Machine-learning estimates, not calculations

tetragonal zirconium dioxide, B hopping between interstitial positions, charge state -1 by ML-predicted HSE06 → migration barrier 1.59 eV
monoclinic hafnia, W hopping between interstitial positions, charge state +3 by ML-predicted r2SCAN → migration barrier 2.81 eV
3C-silicon carbide, V_Si-mediated Li_Si diffusion, charge state -1 by ML-predicted r2SCAN → migration barrier 3.85 eV
LiTaO3 (R3c), Hf migration by the interstitial mechanism, rhombohedral, charge +4 by surrogate r2SCAN → migration barrier 2.98 eV
zinc-blende cadmium telluride, Cu hopping between interstitial positions, charge state +2 by ML-r2SCAN → migration barrier 0.43 eV
YF3 (Pnma), Au migration by the interstitial mechanism, orthorhombic, charge -1 by ML-r2SCAN → migration barrier 0.96 eV
rutile germania, Mn hopping between interstitial positions, charge state +2 by ML-estimated r2SCAN → migration barrier 0.44 eV